Neural-network predictions for materials that may not exist (not first-principles results):

When BiHg2Te4 [No. 164] is calculated with ML-r2SCAN+rVV10, the bare plasma frequency ω_pl is 2.95 eV.